Estimates from a network trained on simulations for real and hypothetical materials (not first-principles results)

[ML-DFT-r2SCAN] Zr in Au at 450 K: GB segregation free energy = -0.23 eV